A fitted model's guesses for known or invented materials (not simulated directly).

We ran ML-r2SCAN meta-GGA on Ni<sub>6</sub>Cu<sub>4</sub>Al<sub>2</sub>Ca<sub>3</sub>Sr<sub>2</sub> in R3m and found that its bulk elastic modulus is 62 GPa.